Surrogate-model predictions

[surrogate HSE06] litharge-type SnO, Lu on Sn's site next to interstitial H: neutral-state association energy = 1.09 eV
[surrogate HSE06] fluorite CeO2, Ca on Ce's site next to a vacancy of O: binding energy of the 0 complex = 0.98 eV
[ML-estimated HSE06] cubic In2O3, nearest-neighbour pair of an extra N atom between lattice sites and the Si-on-In substitution: binding energy (positive if they attract) (Si_In(+1) + N_i(-1) → Si_In–N_i(0)) = 1.46 eV
[surrogate HSE06] alpha-Al2O3 (R-3c), Li on Al's site next to Y on Al's site: binding energy (attraction positive) for Li_Al(0) + Y_Al(0) → Li_Al–Y_Al(0) = 0.74 eV
[ML-predicted HSE06] 4H-silicon carbide, complex of a Si-on-C antisite and vanadium at the C position: complex binding energy for Si_C (q = +1) + vanadium_C (q = +1) ⇌ (Si_C-vanadium_C) (q = +2) (positive means attraction) = 0.42 eV
[surrogate HSE06] C (Fd-3m), O_C-K_i complex: binding energy for O_C(+1) + K_i(+1) → O_C–K_i(+2) = 0.15 eV
[ML-HSE06] monoclinic ZrO2 (P21/c), Be_Zr-Cl_O pair: association energy for Be_Zr(0) + Cl_O(+1) → Be_Zr–Cl_O(+1) = 2.09 eV
[ML-estimated HSE06] monoclinic HfO2, extra, interstitial Mn atom beside a Cu_i interstitial: binding energy (attraction positive) for Cu_i(+2) + Mn_i(+2) → Cu_i–Mn_i(+4) = -0.48 eV
[ML-HSE06] tetragonal SrTiO3 (I4/mcm), Cd on Sr's site next to a vacancy of Sr: binding energy of the complex formed via Cd_Sr(0) + v_Sr(0) + h⁺ → Cd_Sr–v_Sr(+1) = 0.3 eV
[ML-estimated HSE06] zinc-blende SiGe, nearest-neighbour configuration of Mg at a site normally held by Ge and the O-on-Ge substitution, an ordered alloy: binding energy (positive if they attract) (Mg_Ge(-2) + O_Ge(0) → Mg_Ge–O_Ge(-2)) = 0.91 eV
[ML-HSE06] ZB GaAs, nitrogen at an arsenic site paired with niobium on the gallium site: complex binding energy with E_F at the valence band's top = -0.09 eV
[ML-HSE06] zinc-blende ZnS (F-43m), interstitial C adjacent to Cd occupying one Zn site: binding energy (attraction positive) for Cd_Zn(0) + C_i(-1) → Cd_Zn–C_i(-1) = 0.38 eV
[surrogate HSE06] HfSiO4 (I41/amd), Ta on Si's site next to Ti on Hf's site: binding energy (positive if they attract) (Ta_Si(-1) + Ti_Hf(-2) → Ta_Si–Ti_Hf(-3)) = 0.29 eV
[ML-HSE06] anatase TiO2 (I41/amd), O interstitial as a nearest neighbour of C on the O sublattice: neutral binding energy = 2.58 eV
[surrogate HSE06] zinc-blende CdTe, nearest-neighbour configuration of N occupying one Te site and Ag on the Cd sublattice: association energy for Ag_Cd(-1) + N_Te(-1) → Ag_Cd–N_Te(-2) = -0.28 eV
[ML-estimated HSE06] wurtzite AlN, Zr_Al-Mn_i pair: complex binding energy, Zr_Al(+1) + Mn_i(+1) → Zr_Al–Mn_i(+2) = -0.14 eV
[surrogate HSE06] cubic BAs (F-43m), As_B substitution next to Sn at a B site: neutral-state association energy = 0.01 eV
[ML-estimated HSE06] β-Si3N4, nearest-neighbor pair of substitutional Ta on the Si sublattice and a Sn_Si substitution: stabilization energy of the pair in Sn_Si(0) + Ta_Si(+1) → Sn_Si–Ta_Si(+1) = 0.02 eV
[ML-estimated HSE06] Si2N2O (Cmc21), N substituting for O directly beside the Mo-on-Si substitution: binding energy with the Fermi level at the valence band's top = 0.45 eV
[surrogate HSE06] Cu2O (Pn-3m), first-neighbour pair formed by N occupying one O site and S substituting for O: binding energy of the pair in charge state 0 = 0.2 eV
[estimated HSE06] HfZrO4 (Pc), first-neighbour pair formed by an interstitial Mn atom and one N atom in place of a host O atom, an ordered alloy: binding energy of the +4 complex = 1.2 eV
[surrogate HSE06] wurtzite GaN, nearest-neighbor pair of Mg in place of one Ga atom and K replacing a Ga atom: binding energy (positive if they attract) (Fermi level at the conduction band's bottom) = -0.84 eV
[ML-estimated HSE06] diamond-cubic Ge (Fd-3m), F_Ge substitution paired with tin at a germanium site: binding energy with pair and constituents neutral = 0.73 eV
[ML-predicted HSE06] rutile SnO2 (P42/mnm), interstitial C beside a Zn_Sn substitution: neutral-state association energy = 6.03 eV